To the reader: each result here is what a machine-learned model estimates the named functional would give, not a calculation or measurement. Some random noise has been added.

What does estimated r2SCAN+rVV10 give for the relaxed work of adhesion of Ag (111) bonded to OsO2 (101) with 7.2 atoms of nitrogen per square nanometre in between (remark: this method has passed no lab check, and failed one on pairs that react)? 0.82 J m⁻².
The short answer is that the estimated r2SCAN film-substrate work of separation (including relaxation, with the impurity remaining on the surface where it is more stable) for an interface holding 0.60 ML of hydrogen between Cu (111) and SrO-terminated SrTiO3 (001) (remark: not checked against measurements) is 0.6 J m⁻².
At the estimated r2SCAN level, the work of separation (relaxed separated slabs minus the joined interface, per unit area, with the impurity on its preferred side) for W (110) deposited over silicon impurities at 1.3e15 cm⁻² on LaOBr (001) (remark: not checked against measurements) is 0.0 J m⁻².
For a system consisting of Sr (001) bonded to LaScO3 (100) with carbon at 8.7 atoms per nm² in between (remark: not checked against measurements), the estimated r2SCAN relaxed separation energy per unit area is 0.4 J m⁻².
Checked the estimated r2SCAN+rVV10 relaxed interfacial work of separation for a layer of RuAl (110) on a substrate of NbB (111) with 4.9e14 oxygen atoms per square centimetre sandwiched between them (remark: this method has passed no lab check, and failed one on pairs that react) and got 2.8 J m⁻².
[estimated r2SCAN+rVV10] The relaxed work of adhesion for the interface between Mo (110) and TiO2-terminated SrTiO3 (001) containing 4.9 carbon atoms per square nanometre (remark: this method failed a lab check: a work of adhesion's change between two substrates) is 1.59 J m⁻².
The value we adopt for the estimated r2SCAN+rVV10 relaxed adhesion energy (work per area to split the interface, minimized over which surface keeps the impurity) of Zn (0001)/C49-type TiSi2 (001) with hydrogen at a coverage of 1/4 ML between film and substrate (remark: this method has passed no lab check, and failed one on pairs that react) is 1.4 J m⁻².
Estimated relaxed work of separation for the Ir (001)/YVO4 (100) stack with chromium at 9.0 atoms per nm² between the layers (remark: not checked against measurements) (estimated r2SCAN): 1.2 J m⁻².
Within estimated r2SCAN+rVV10, the relaxed adhesion energy (work per area to split the interface, minimized over which surface keeps the impurity) for Ta (110) bonded to Pd2Si (10-11) with a sheet density of 2.3e14 nitrogen atoms per cm² in between (remark: this method has passed no lab check, and failed one on pairs that react) comes to 3.1 J m⁻².
Question: For a film of Rh (001) on ZnAl2O4 (001) with carbon impurities at 6.2e14 cm⁻² at the interface (remark: this method failed a lab check: a work of adhesion's change between two substrates), what is the separation energy per unit area (after relaxation, impurity kept on the side that minimizes the energy) in estimated r2SCAN+rVV10? Answer: 1.03 J m⁻².
If you need the relaxed interfacial work of separation for Mo (110)/Nb2O5 (111) with 3.0 atoms/nm² of oxygen between film and substrate (remark: not checked against measurements), estimated r2SCAN gives about 1.14 J m⁻².
